Estimates, from a fitted model

# ML-estimated volume modulus [GPa]; ML-estimated average atomic volume [Å³ per atom]; ML-estimated highest optical mode frequency [wavenumbers]
AgFe6Ca3Li2As7, 66, 17.8, 347
Cd2O5Y, 135, 13.2, 684
Br0.3H0.7, 6.4, 17.3, 2708
Hf4Ho2N6Si, 211, 12.8, 646
BiMnSeO (P4/nmm, no. 129), 55, 19.4, 395
K3SF, 26.5, 26, 253
SiO (silicon(II) oxide), 39.4, 15.6, 870
NiV, 187, 12.1, 265